Approximate values from a learned model for known or invented materials:

the ordered Ga$_{1.5}$Al$_{0.5}$O$_3$(100) surface (No. 11) was studied in ML-RPBE, where its DFT (RPBE) adsorption energy for N* equals 3.43 eV.

Within ML-RPBE, the Mo$_2$Cu$_2$Mg$_3$(001) surface (No. 12) is found to have an energy of adsorption of NH (GGA-RPBE) of -0.23 eV.

Within an ML model of the study of adsorption in HSE06+D4 (starting from r2SCAN's structures), the CoTiWO$_6$(0001) surface (No. 163) is found to have an energy of adsorption of nitrogen from D4-corrected HSE06 of 2.93 eV.

Within an ML model of the study of adsorption in HSE06+D4 (starting from r2SCAN's structures), the (100) surface of Fe8Pd16N11 (P-1) is found to have an energy of adsorption of hydrogen from D4-corrected HSE06 of -0.71 eV.

The (100) surface of Al4GeS4 (Pa-3) was studied in ML-RPBE, where its DFT (RPBE) adsorption energy for N* equals 0.63 eV.

the SmZrSn(103) surface (No. 139) was studied in ML-DFT-r2SCAN, where its *CO adsorption energy ΔE from r2SCAN equals -2.85 eV.

The (0001) surface of Li2VAl5 (R-3m) was studied in ML-RPBE, where its energy of adsorption of OH (GGA-RPBE) equals -1.04 eV.

the Sr$_2$HfGe(100) surface (No. 63) was studied in ML-RPBE, where its energy of adsorption of CO (GGA-RPBE) equals -1.56 eV.

Within ML-DFT-r2SCAN, the LaAl$_4$Si$_3$(01$\bar{1}$2) surface (No. 164) is found to have an E$_{ads}$(F) from r2SCAN of -2.12 eV.

the SrB$_2$Te$_2$Se$_2$(011) surface (No. 66) was studied in an ML model of the study of adsorption in HSE06+D4 (starting from r2SCAN's structures), where its ΔE$_{ads}$(HCOO) at the HSE06-D4 level equals -1.21 eV.

Within ML-RPBE, the CrVO4-type indium vanadate(151) surface is found to have an energy of adsorption of NH$_3$ (GGA-RPBE) of -1.08 eV.

Within ML-RPBE, the (101) surface of LuPdSi (Pnma) is found to have a DFT (RPBE) adsorption energy for O* of -1.69 eV.

The (100) surface of ScVGe3 (I4mm) was studied in ML-RPBE, where its energy of adsorption of CO (GGA-RPBE) equals -1.44 eV.

the GdAu$_2$(110) surface (No. 139) was studied in ML-DFT-r2SCAN, where its E$_{ads}$(Cl) from r2SCAN equals -1.97 eV.

Within an ML model of the study of adsorption in HSE06+D4 (starting from r2SCAN's structures), the La$_2$Hf$_3$Be$_2$As$_7$Pd$_3$(10$\bar{2}$) surface (No. 3) is found to have an energy of adsorption of nitrogen from D4-corrected HSE06 of -0.67 eV.

the Mn$_3$Ge(10$\bar{1}$0) surface (No. 194) was studied in ML-RPBE, where its DFT (RPBE) adsorption energy for O* equals -0.72 eV.